Approximate values: calculated results with some random noise added.

Applied to scandium sitting on gallium or indium sites where the In0.5Ga0.5As layer meets the underlying InP(001) (1.43×10¹⁴ cm⁻²), approximate DFT (r2SCAN) gives the segregation energy from bulk InP as -0.01 eV.
With the approximate DFT (r2SCAN) functional, the E_m (3D, upper bound) for vacancy-mediated Mn diffusion on the Ta sublattice in TaN (#187, WC-type) works out to 4.7 eV.
In this work, the n-type Schottky barrier for the interface between NbZn3 and ZnO(10-10) (remark: this method failed its lab check) at the approximate r2SCAN with HSE06 band edges level is about 0.35 eV.
Q: What is the approximate DFT (r2SCAN) migration barrier within the (0 0 1) plane for diffusion of interstitial Na in SnO (#129, tetragonal, 1+ charge state)? A: 0.32 eV.
The conduction band step from CdI2 to MoSeTe for MoSeTe/CdI2 bilayer, according to approximate r2SCAN+rVV10 with HSE06 band edges, is about 0.4 eV.
Approximate DFT (r2SCAN) | diffusion of interstitial F in ZrN (#225, rock-salt) | three-dimensional migration energy | 1.70 eV
If you need the metastable transition level ε(6+/5+) measured from the VBM for the La-N pair (La_Zr–N_O) in ordered Hf0.5Zr0.5O2 (#7, chemically ordered alloy) (remark: the host may rearrange around La_Zr–N_O(+6); La_Zr–N_O(+6) may not be converged), approximate hybrid DFT (HSE06) gives about 1.4 eV.
Result for ZrO2 with a largely disordered BaPt overlayer, with 7 interfacial O atoms per nm² (remark: a learned potential made the glass), approximate DFT (r2SCAN) level, work per unit area to separate the interface without relaxation: about 3.21 J m⁻².
Here the transition level ε(0/1-) measured from the VBM for the Mg-Sc pair (Mg_Hf–Sc_Hf) in ferroelectric orthorhombic HfO2 is given by approximate DFT (r2SCAN) as about 0.21 eV.
